Task: estimate the ML-r2SCAN meta-GGA result for Eu3Mn2C18N in Fmm2.
Answer: intrinsic resistivity at 300 K 32.7 μΩ cm

Q: What does ML-r2SCAN meta-GGA give for Th5Si4 in P41212?
A: The intrinsic resistivity at 300 K is 147 μΩ cm.

Q: What does ML-DFT (PBEsol) give for Hf5Ge2Si2 in Pnma?
A: The intrinsic resistivity at 300 K is 63 μΩ cm.

Q: What does ML-r2SCAN meta-GGA give for Ti6CrCo5 in Cmmm?
A: The intrinsic resistivity at 300 K is 22.5 μΩ cm.